# Estimates from a network trained on simulations for possibly hypothetical materials

At the ML-r2SCAN meta-GGA level, GdGeMn (space group Pnma, orthorhombic) shows a ΘD of 317 K. At the ML-r²SCAN+rVV10 level, Ag5Cs12CuS19Ta5Te5Ti (space group P1, triclinic) shows a saturation magnetisation μ_0M_s of 0.007 T. According to ML-r2SCAN meta-GGA, AsLa3S2 (space group Immm, orthorhombic) has a negative ratio of transverse to axial strain of 0.266. According to ML-r2SCAN meta-GGA, B3EuK (space group I4mm, tetragonal) has a root-mean-square Fermi velocity of 1.64 ×10⁵ m/s.